IrGeSe3 (R-3) | ML-r²SCAN+rVV10 | ab-plane hole mass: 1.6 m_0
KLaSiS4 (P21) | ML-r²SCAN+rVV10 | estimated ∂Eg/∂(ln V): 2.2 eV